In place of calculations or measurements, all entries below give a machine-learned model's estimate of what the named method would yield. Some random noise has been added.

We consider a complex of substitutional Sn on the Ge site and Ag on the Ge sublattice at nearest-neighbour separation in germanium, for which the ML-predicted HSE06 association energy (energy released on pairing, with all species neutral) is -0.03 eV.
Question: For a single Ag interstitial next to one Cr atom in an interstitial position in silicon, what is the pair binding energy (energy of the isolated neutral defects minus that of the neutral pair) in ML-predicted HSE06? Answer: 0.9 eV.
Note on As substituting for W and Y at a site normally held by W side by side in WS2 (P63/mmc): pairing energy (isolated neutral defects minus neutral pair, positive if bound) with ML-predicted HSE06 is about 0.9 eV.
System: the W(110)/CuAl2-type Ta2B(101) boundary decorated with an amount of S equivalent to 0.50 ML (remark: this method has passed no lab check, and failed one on pairs that react); functional: ML-predicted r2SCAN+rVV10; relaxed separation work: 2.6 J/m².
The ML-predicted HSE06 result for the binding energy (energy released when two neutral defects form a neutral pair) of a single Cu atom replacing Y next to Au at a site normally held by Y in Y2O3 (Ia-3) is about 0.8 eV.
With exchange and correlation described by ML-predicted r2SCAN+rVV10, the relaxed separation work for the interface between Cu(111) and Ni2Si(210) (Co2Si structure) containing 8.1e14 atoms/cm² of S (remark: this method has passed no lab check, and failed one on pairs that react) is about 1.71 J/m2.
ML-predicted HSE06 puts the neutral-state binding energy for a complex of an extra Al atom between lattice sites and In occupying one Zr site at nearest-neighbour separation in ZrO2 at about 5.22 eV.
The entry for a film of W(110) on Ti-ended Ti5Si3(0001) (Mn5Si3 structure) with H at an areal density of 6.3 nm^-2 at the interface (remark: this method has passed no lab check, and failed one on pairs that react) records the ML-predicted r2SCAN+rVV10 work of separation (relaxed, with the impurity staying on whichever surface gives the lower energy) as 3.2 J/m2.
The table lists the ML-predicted r2SCAN+rVV10 relaxed interfacial work of separation for Ni(111) in contact with BaF2(111) (fluorite structure) across an interface containing 10.6 atoms of B per square nanometre (remark: this method failed a lab check: a work of adhesion's change between two substrates) as about 0.5 J/m².
With ML-predicted r2SCAN, the interface segregation energy (lowest-energy interface site minus semiconductor bulk site) for Mg on SiGe(001) with one Se atom in place of a host Si atom at the interface (remark: an idealized interface) is -4.8 eV.
Based on ML-predicted r2SCAN, the segregation energy per atom (most stable interface position minus a position inside the semiconductor) for the Pd interstitial at the interface of Si(110) with an overlayer of Ni3B (relaxed from COD 8102955) (remark: an idealized interface) is estimated at -1.4 eV.
